AgMgPO4 (space group P-1) by ML-r²SCAN → electron effective mass 0.5 m_e